Approximate values from a learned model for known or invented materials (not calculations):

ML-HSE predicts that the (101) surface of ZnBeSe2 (space group Pm) (from the bulk band edges) has an IP of 6.25 eV.
ML-r²SCAN predicts that the (10-1) surface of CaV2O6 (space group C2/m) (from the bulk band edges) has an IP of 8.10 eV.
ML-HSE gives Br4 Ca10 Cl6 O3 S2 (010) (space group P2_1/c) (from the bulk band edges) an IP of 6.23 eV.
ML-HSE gives the (110) surface plane of Bi2Ti2O7 (bismuth pyrotitanate) (space group Ima2) (from the bulk band edges) an IP of 6.75 eV.